Estimates from a network trained on simulations for real and hypothetical materials:

We ran ML-r2SCAN+rVV10 on amorphous 81TiO2–19GeO2 (mol%) (remark: a learned potential made the glass) and found that its average cation coordination is 5.34.
When amorphous 51.9Y2O3–36.8Al2O3–11.3SnO2 (mol%) is calculated with ML-r2SCAN+rVV10 (remark: a learned potential made the glass), the average cation coordination is 5.58.
When amorphous 78SnO2–12.2Ga2O3–9.8In2O3 (mol%) is calculated with ML-r2SCAN+rVV10 (remark: a learned potential made the glass), the average cation coordination is 5.65.
We ran ML-r2SCAN+rVV10 on amorphous Co56Mg44 oxide (remark: a learned potential made the glass) and found that its average cation coordination is 4.75.
We ran ML-r2SCAN+rVV10 on amorphous Al86Ge8Ca6 oxide (remark: a learned potential made the glass) and found that its average cation coordination is 4.71.
We ran ML-r2SCAN+rVV10 on amorphous Ta62Hf23Mg15 oxide (remark: a learned potential made the glass) and found that its average cation coordination is 5.79.
We ran ML-r2SCAN+rVV10 on amorphous 52.9SiO2–25Ga2O3–22.1B2O3 (mol%) (remark: a learned potential made the glass) and found that its average cation coordination is 3.80.
We ran ML-r2SCAN+rVV10 on amorphous Al0.48Ga0.41Hf0.11O1.093N0.308 (remark: a learned potential made the glass) and found that its average cation coordination is 4.57.
We ran ML-r2SCAN+rVV10 on amorphous 33.3Al2O3–50.7HfO2–16TiO2 (mol%) (remark: a learned potential made the glass) and found that its average cation coordination is 5.44.
When amorphous Nb50Al41Hf9 oxide is calculated with ML-r2SCAN+rVV10 (remark: a learned potential made the glass), the average cation coordination is 5.29.
We ran ML-r2SCAN+rVV10 on amorphous 63.9ZrO2–30.6La2O3–5.4Y2O3 (mol%) (remark: a learned potential made the glass) and found that its average cation coordination is 6.56.
We ran ML-r2SCAN+rVV10 on amorphous Si44Nb30Mg13B13 oxynitride with 50% N (remark: a learned potential made the glass) and found that its average cation coordination is 4.36.